compound; space group; functional; solar absorptance of an opaque sample [%]
rhombohedral BaFeCu2; R3m, #160; ML-r²SCAN; 44.1
tetragonal Sr2Au4Zn3Al; P-4m2, #115; ML-r²SCAN; 26.8
tetragonal VRh15Sn4; P4/mmm, #123; ML-r²SCAN; 31.2
tetragonal NbAlCoNi; I4/mmm, #139; ML-r²SCAN; 45.9